Estimates, from a fitted model

CaICl? ML-estimated static dielectric constant is 4.24.